{"formula": "Ca5Sn3O12 (11-1)", "sg": "P21/c", "xc": "ML-r2SCAN", "ionization potential (IP) [eV]": 4.90}
{"formula": "BaCaI4 (101)", "sg": "P212121", "xc": "ML-r2SCAN+rVV10", "ionization potential (IP) [eV]": 6.37}